# Predictions of a model fitted to DFT for possibly hypothetical materials (not first-principles results)

ML-r2SCAN+rVV10 run on TiSb4Te7 in P-3m1, (01-12) surface finished: surface energy = 0.41 J/m2